Surrogate-model predictions for possibly hypothetical materials (not first-principles results).

ML-r²SCAN+rVV10 run on I4/mmm Ba4As2O(001) on I4/mmm Bi2O2Se(103) finished: shortest distance across = 2.53 Å